Estimated by a model fitted to DFT

{"formula": "HfZrO4", "sg": "Pc", "case": "C-on-Zr substitution adjacent to Na substituting for Hf, an ordered alloy", "xc": "estimated HSE06", "binding energy with pair and constituents neutral [eV]": 1.75}